Machine-learning estimates, not calculations

## 4H-silicon carbide, vacancy-mediated Co diffusion on the Si sublattice, +2 charge state
surrogate r2SCAN meta-GGA results
migration barrier: 4.86 eV

## diamond cubic silicon [Fd$\bar{3}$m, cubic], C-Si pair (C$_{\mathrm{i}}$–Si$_{\mathrm{i}}$)
estimated HSE06 hybrid DFT results
E$_b$ (> 0 is attractive) for C$_{\mathrm{i}}^{0}$ + Si$_{\mathrm{i}}^{0}$ -> (C$_{\mathrm{i}}$-Si$_{\mathrm{i}}$)$^{0}$: 3.27 eV

## cubic scandium oxide [Ia$\bar{3}$, cubic], B-Cu pair (B$_{\mathrm{Sc}}$–Cu$_{\mathrm{i}}$)
surrogate HSE06 hybrid DFT results
remark: shallow levels aren't counted
(2+/3+) defect level above the top of the valence band: 0.53 eV

## m-hafnium oxide, pair made of a La atom occupying a Hf lattice site and vanadium in an interstitial position
surrogate HSE06 hybrid DFT results
remark: shallow levels aren't counted
(0/1+) defect level above the top of the valence band: 3.47 eV

## rutile tin dioxide, interstitial Ta (Ta$_{\mathrm{i}}$) diffusion, +4 charge state
estimated r2SCAN meta-GGA results
migration barrier: 1.3 eV

## beta-gallium oxide [C2/m, monoclinic], Cd-Li pair (Cd$_{\mathrm{Ga}}$–Li$_{\mathrm{i}}$)
ML-predicted HSE06 hybrid DFT results
E$_b$ (> 0 is attractive) for E$_F$ at midgap: 0.63 eV

## cubic gallium arsenide, As-F pair (As$_{\mathrm{Ga}}$–F$_{\mathrm{As}}$)
ML-estimated HSE06 hybrid DFT results
E$_b$ (> 0 is attractive) for neutral pair from neutral constituents: 2.06 eV

## monoclinic ZrO2 [P21/c], interstitial Cu next to interstitial H
estimated HSE06 hybrid DFT results
remark: shallow levels aren't counted
(0/2+) defect level below the bottom of the conduction band: 1.57 eV